Estimates, from a fitted model

# ML-estimated melting point T_m [kelvins]
FeCu$_3$O$_3$: 1263
LiBi$_3$: 577
BeSb (Pm$\bar{3}$m): 1159
TaIn$_2$: 1381
Ba6SO8: 1650
PrSeCl: 1558
SbF$_5$: 374
TiSc4: 1599